Estimates for ideal, clean interfaces

* Pm-3m YPt3(100) on Fd-3m ZnGa2O4(110): estimated r2SCAN+rVV10 (remark: this method failed a lab check: work of separation) work of separation 1.85 J/m²
* Pm-3m YbHg(100) on Pm-3m HoTl(110): estimated r2SCAN+rVV10 work of separation 1.96 J/m²
* Fm-3m Ni(111) grown on P63/mmc Mg(0001): estimated r2SCAN+rVV10 work of separation 2.98 J/m²
* film of Ti(0001) on TaN-terminated ε-TaN-structured TaN(11−21): estimated r2SCAN+rVV10 (remark: this method has passed no lab check, and failed one on pairs that react) work of separation 4.34 J/m²
* P63mc GaN(11-20) on I-4 ZnGa2S4(100): estimated r2SCAN+rVV10 work of separation 0.5 J/m²
* Pm-3n Nb3Au(110) on Cmcm NaAlF4(010): estimated r2SCAN+rVV10 (remark: this method failed a lab check: work of separation) work of separation 0.61 J/m²
* F-43m SiC(111)A grown on Fm-3m Cs2SnCl6(111): estimated r2SCAN+rVV10 work of separation 0.94 J/m²
* Cc BiScO3(010) grown on Pnma LaLuO3(001): estimated r2SCAN+rVV10 work of separation 2.65 J/m²